{"formula": "Al-Ca-B-O glass (cation ratio Al:Ca:B = 74:15:11)", "xc": "ML-r²SCAN+rVV10", "remark": "a learned potential made the glass", "mass density ρ_m [g/cm^3]": 2.94}
{"formula": "B-La-Si-O glass (cation ratio B:La:Si = 67:22:11)", "xc": "ML-r²SCAN", "remark": "a learned potential made the glass", "static relative permittivity": 8.3}
{"formula": "monoclinic ScSbO4", "sg": "#13", "case": "Mg_Sc", "xc": "ML-r²SCAN with HSE06 band edges", "remark": "further charges may be stable", "transition level ε(-1/0) measured from the VBM [eV]": 1.24}
{"formula": "Si-Na-Ba-P-O glass (cation ratio Si:Na:Ba:P = 66:21:8:5)", "xc": "ML-r²SCAN+rVV10", "remark": "a learned potential made the glass", "elastic modulus (E) [GPa]": 51.5}
{"formula": "TiB2/In2AsP(001) interface", "xc": "ML-r²SCAN with HSE06 band edges", "remark": "this method failed a lab check", "Φ_Bn [eV]": -0.04}
{"formula": "rhombohedral AcTlTe2", "sg": "#166", "xc": "ML-HSE06", "high-frequency dielectric constant": 7.75}
{"formula": "Cr(110) on berlinite-structured GaPO4(01−12)", "xc": "ML-r²SCAN+rVV10", "remark": "this method failed a lab check", "work of separation [J/m2]": 2.05}
{"formula": "monolayer WSSe (S side down) on VTe2", "xc": "ML-r²SCAN+rVV10 with HSE06 band edges", "remark": "this method failed a lab check", "Φ_Bn [eV]": 0.84}
{"formula": "Tl9NdTe6", "sg": "I4/m", "case": "(101) surface", "xc": "ML-r²SCAN+rVV10", "remark": "4f levels left out", "ionization potential (IP) [eV]": 4.33}
{"formula": "monoclinic Sc5TlS8", "sg": "#12", "xc": "ML-r²SCAN+rVV10", "remark": "without LO-TO splitting", "highest Γ-point phonon frequency [cm-1]": 384}
{"formula": "trigonal La6As6Ru6Pt(11-21)", "sg": "#147", "xc": "ML-r²SCAN+rVV10", "electron work function [eV]": 3.50}
{"formula": "monoclinic Ga4AcAs6", "sg": "#10", "xc": "ML-r²SCAN+rVV10", "elastic shear modulus [GPa]": 35.1}
{"formula": "InAs0.75Sb0.25/InAs0.4375P0.5625 on InP(001)", "xc": "ML-HSE06 with spin–orbit coupling", "remark": "this method failed a lab check", "conduction-band offset (InAs0.4375P0.5625 minus InAs0.75Sb0.25) [eV]": 0.19}
{"formula": "monoclinic Fe2PbO6", "sg": "#12", "case": "Fe_i", "xc": "ML-r²SCAN with HSE06 band edges", "remark": "further charges may be stable", "transition level ε(0/+1) measured from the VBM [eV]": 1.55}
{"formula": "Ta-Si-Na-In-O glass (cation ratio Ta:Si:Na:In = 67:13:13:7)", "xc": "ML-r²SCAN with HSE06's shift", "remark": "a learned potential made the glass; this method failed a lab check", "estimated Tauc gap [eV]": 4.75}
{"formula": "Si0.875Sn0.125/Si0.25Ge0.75 heterostructure, pseudomorphic on Si(001)", "xc": "ML-HSE06 with spin–orbit coupling", "remark": "this method failed a lab check", "conduction-band offset (Si0.25Ge0.75 minus Si0.875Sn0.125) [eV]": 0.31}
{"formula": "non-crystalline Fe-B-Hf (32 at.% B and 18 at.% Hf, balance Fe)", "xc": "ML-r²SCAN", "remark": "a learned potential made the glass; the modulus is about 15% above a fully relaxed glass's", "elastic modulus (E) [GPa]": 180}
{"formula": "Al0.1875Ga0.8125As/In0.0625Ga0.9375As heterostructure, pseudomorphic on GaAs0.375P0.625(001)", "xc": "ML-HSE06 with spin–orbit coupling", "remark": "this method failed a lab check", "conduction-band offset (In0.0625Ga0.9375As minus Al0.1875Ga0.8125As) [eV]": -0.19}
{"formula": "triclinic Lu2Ge2O7", "sg": "#2", "xc": "ML-r²SCAN", "hole effective mass [m_0]": 10.7}
{"formula": "tetragonal SnMoTi", "sg": "#139", "xc": "ML-r²SCAN", "electrical resistivity at 300 K [μΩ·cm]": 39.8}
{"formula": "ZrO12/CdZnTe2(001) interface", "xc": "ML-r²SCAN", "specific interfacial energy [J/m2]": -0.23}
{"formula": "Te-Se-In glass (16 at.% Se and 15 at.% In, balance Te)", "xc": "ML-r²SCAN with HSE06's shift", "remark": "a learned potential made the glass; this method failed a lab check", "estimated Tauc gap [eV]": 0.66}
{"formula": "monoclinic Sc2Te2Se", "sg": "#12", "xc": "ML-r²SCAN+rVV10", "estimated E_gap [eV]": 0.38}
{"formula": "Y2V2O7", "sg": "P1", "xc": "ML-HSE06", "high-frequency dielectric constant": 4.77}